# Values estimated by a neural network for possibly hypothetical materials (not first-principles results)

thortveitite-type In<sub>2</sub>Si<sub>2</sub>O<sub>7</sub>, H interstitial, defect formation energy minimized over growth conditions
functional: ML-r²SCAN with HSE06 band edges
remark: further charges may be stable
defect formation energy E^f for a mid-gap Fermi level: 0.16 eV

tetragonal Al2 Mg1 P4 Ti1 (#82), temperature: 300
functional: ML-r2SCAN meta-GGA
average lattice thermal conductivity κ<sub>L</sub> at 300 K without isotope scattering (Boltzmann transport equation, r2SCAN): 27.9 W/m·K

triclinic C<sub>7</sub>H<sub>10</sub>ClN<sub>3</sub>O<sub>3</sub>S (#2)
functional: ML-r²SCAN+rVV10
valence-band hole effective mass: 9.1 m0

CuMnF6 (P-1)
functional: ML-r2SCAN meta-GGA
CBM effective mass: 3.5 m0

SrCu<sub>3</sub>Cl<sub>2</sub>(OH)<sub>6</sub> in bilayer form
functional: ML-r²SCAN+rVV10
remark: this method failed a lab check
ideal work of separation: 0.732 J/m2

glassy indium silicon yttrium oxide (Si/(In+Si+Y) = 0.35, Y/(In+Si+Y) = 0.11)
functional: ML-HSE06 hybrid DFT
remark: a learned potential made the glass
predicted E<sub>gap</sub> (incl. tail states): 4.24 eV

amorphous As14Te78S8
functional: ML-r²SCAN with HSE06's shift
remark: a learned potential made the glass; this method failed a lab check
predicted Tauc gap: 0.56 eV

tetragonal C1 Li1 O6 Ta1 Tc1 (#131), (211) surface plane
functional: ML-r2SCAN meta-GGA
surface formation energy: 0.88 J/m2

Fe(110) on MgSiN2(010) (β-NaFeO2 structure)
functional: ML-r²SCAN+rVV10 with HSE06 band edges
n-type barrier height: 2.69 eV

crystalline Ir<sub>3</sub>MoC<sub>4</sub> on an a-HfO<sub>2</sub> substrate
functional: ML-r2SCAN meta-GGA
remark: a learned potential made the glass
work of separation with slabs frozen at the interface geometry: 1.82 J/m2

glassy silicon zirconium aluminum oxide (Zr/(Si+Zr+Al) = 0.28, Al/(Si+Zr+Al) = 0.22)
functional: ML-r²SCAN+rVV10
remark: a learned potential made the glass
Young's modulus (Y): 87 GPa

monoclinic Cs1 F16 O4 Os4 Rb3 (#4)
functional: ML-r2SCAN meta-GGA
CBM effective mass: 29 m0

AlAs–AlSb heterointerface, strained to InP (001)
functional: ML-HSE06 + spin-orbit coupling
remark: this method failed a lab check
valence-band offset (AlAs minus AlSb): -0.87 eV

Ca4ZrGa7Rh3 (Fmmm), (021) surface
functional: ML-r2SCAN meta-GGA
work function φ: 3.45 eV

amorphous Si74Al22B4 oxynitride with 43% N
functional: ML-r2SCAN meta-GGA
remark: a learned potential made the glass
zero-frequency dielectric constant: 6.64

amorphous Ge24S33Te43
functional: ML-r²SCAN with HSE06's shift
remark: a learned potential made the glass; this method failed a lab check
predicted Tauc gap: 0.92 eV

glassy Ga–As–Se (25 at.% Ga, 45 at.% As and 30 at.% Se)
functional: ML-HSE06 hybrid DFT
remark: a learned potential made the glass
predicted band gap (tail states excluded): 2.00 eV

tetragonal Fe1 Li1 O2 (#92), neutral vacant Li site, Li-rich
functional: ML-r²SCAN+U
ΔE<sub>f</sub>: 4.89 eV

Zn<sub>0.75</sub>Mg<sub>0.25</sub>O–AlN heterointerface, strained to AlN (10−10)
functional: ML-HSE06 + spin-orbit coupling
remark: this method failed a lab check
conduction-band offset (AlN minus Mg<sub>0.25</sub>Zn<sub>0.75</sub>O): 1.38 eV

Im-3m W(110) on Pm-3m Cu3Au(110), fit 3
functional: ML-r²SCAN+rVV10
remark: this method failed a lab check
work of separation W<sub>sep</sub>: 4.03 J/m2

NaInW2O8 (P2/c)
functional: ML-r²SCAN+U+rVV10
remark: without LO-TO splitting
highest phonon wavenumber at q = 0 (without LO–TO splitting): 948 cm^-1

triclinic Nb1 Os1 Re1 Si2 Ta2 (#1)
functional: ML-r2SCAN meta-GGA
bulk elastic modulus: 257 GPa

Hf<sub>2</sub>Si in contact with CdTe(110)
functional: ML-r2SCAN meta-GGA
areal energy density of the interface: 0.91 J/m2

SbSiTe3 (R-3), (0001) surface
functional: ML-r²SCAN+rVV10
surface formation energy: 0.13 J/m2

glassy Ge–Sb–Se (22 at.% Ge, 16 at.% Sb and 62 at.% Se)
functional: ML-r²SCAN+D3
remark: a learned potential made the glass
predicted band gap (tail states excluded): 1.68 eV

Al2S(TaS3)4 (C2), (20-1) surface
functional: ML-r²SCAN+U+rVV10
valence band maximum below the vacuum level: 6.07 eV

F-43m GaAs(110) on I-42m Zr3GeO8(101)
functional: ML-r²SCAN+rVV10
remark: this method failed a lab check
work of separation W<sub>sep</sub>: 0.84 J/m2

orthorhombic Fe3 Ga3 Zn2 (#71)
functional: ML-r²SCAN, quasi-harmonic to first order
average linear CTE at 300 K (r2SCAN): 15.6 ppm/°C

Al8Ga8As7P8N (C2)
functional: ML-r²SCAN+rVV10
predicted band gap: 1.40 eV

Lu on 6H-SiC(0001)
functional: ML-r2SCAN meta-GGA
areal energy density of the interface: 0.44 J/m2

Ga<sub>0.8125</sub>In<sub>0.1875</sub>As–In<sub>0.125</sub>Al<sub>0.3125</sub>Ga<sub>0.5625</sub>As<sub>0.875</sub>Sb<sub>0.125</sub> heterointerface, strained to GaAs (110)
functional: ML-HSE06 + spin-orbit coupling
remark: this method failed a lab check
valence-band offset (In<sub>0.1875</sub>Ga<sub>0.8125</sub>As minus In<sub>0.125</sub>Al<sub>0.3125</sub>Ga<sub>0.5625</sub>As<sub>0.875</sub>Sb<sub>0.125</sub>): -0.04 eV

CaZr0.75Hf0.25O3/BiScO3 on K0.5Ag0.5TaO3(001)
functional: an ML model of a dielectric-dependent hybrid + spin-orbit coupling
remark: this method failed a lab check
conduction-band offset (BiScO<sub>3</sub> minus CaZr<sub>0.75</sub>Hf<sub>0.25</sub>O<sub>3</sub>): -1.34 eV